Estimates, from a fitted model

# ML-estimated bulk modulus [GPa]
Lu$_2$Ti$_2$Ta$_2$O$_3$: 174
Y$_{0.242}$Sc$_{0.968}$Te$_2$: 44.3
Y$_2$Ge$_5$: 79
MnAlCd2: 69
B5ZnO7F3: 74
CoAgPdAl: 147
WSO$_4$: 32.5
ZrSbCu: 103
Al$_2$C$_3$ (space group C2/m): 171
Eu0.9Ba0.1: 12.0
BaTiSiO$_5$: 106
barium ozonide: 24.4
MnFe: 136
Ca$_2$TiSnO$_6$ (space group Fm$\bar{3}$m): 162
DyZnO3: 161
NOPr$_3$Te$_2$: 60